Surrogate-model predictions

Formula; Theory; Remark; Result
Pm-3m KMgF3(100) on Fm-3m PbS(100); estimated r2SCAN+rVV10; -; separation work 0.41 J m-2
P-421c Pd4Se(001) grown on Fd-3m Ca2Ta2O7(100); estimated r2SCAN+rVV10; this method failed a lab check: work of separation; separation work 1.22 J m-2
Co(0001)/Mo-ended CuAl2-type Mo2B(001); estimated r2SCAN+rVV10; this method has passed no lab check, and failed one on pairs that react; ideal work of separation (W_sep) 4.96 J m-2
CoAl(110)/rock salt-type LiCl(001); estimated r2SCAN+rVV10; this method failed a lab check: a work of adhesion's change between two substrates; ideal work of separation (W_sep) 0.29 J m-2
R-3m Bi(0001) grown on Cccm SrGa2Te4(110); estimated r2SCAN+rVV10; this method failed a lab check: work of separation; separation work 0.31 J m-2
Imma Zn2SnO4(001) [spinel (100)] grown on P42/mnm TiO2(110); estimated r2SCAN+rVV10; -; separation work 0.79 J m-2
Pa-3 PdSb2(110) grown on P3121 BeF2(10-11); estimated r2SCAN+rVV10; this method failed a lab check: work of separation; separation work 0.51 J m-2
Cmcm NiB(010) grown on F-43m ScPtSb(110); estimated r2SCAN+rVV10; this method failed a lab check: work of separation; separation work 2.11 J m-2